formula	space group	case	functional	remark	(+1/0) thermodynamic transition level above the valence band edge [eV]
Cu₂SiSe₃	Cc	Sn incorporated on the Si sublattice	ML-HSE06	further charges may be stable	0.0
NaZnSb	P4/nmm	interstitial Na	ML-r2SCAN with HSE06 band edges	further charges may be stable	0.4
CaYLiTe₃	P2₁/m	La incorporated on the Ca sublattice	ML-HSE06	further charges may be stable	1.5
Os₂Si₃	Pbcn	Sb incorporated on the Si sublattice	ML-r2SCAN with HSE06 band edges	further charges may be stable	1.4
ordered Al₂GeSe₀.₅S₀.₅	I4̄	N incorporated on the Ge sublattice	ML-HSE06	further charges may be stable	1.3
SrMg3HfN4	I41/a	Ho on Sr's site	ML-HSE06	further charges may be stable; 4f levels left out	3.2
MgSiTeO6	P312	O vacancy	ML-HSE06	further charges may be stable	2.2
Ca₃MoN₄	Pmn2₁	Au incorporated on the Ca sublattice	ML-r2SCAN with HSE06 band edges	further charges may be stable	0.9
LiAl₃O₄(OH)₂	R3m	Cl incorporated on the O sublattice	ML-r2SCAN with HSE06 band edges	further charges may be stable	6.0
Ag₄SiP₈	I4₁/a	O incorporated on the P sublattice	ML-HSE06	further charges may be stable	0.9
MgP₂	P4₃2₁2	Se incorporated on the P sublattice	ML-HSE06	further charges may be stable	1.5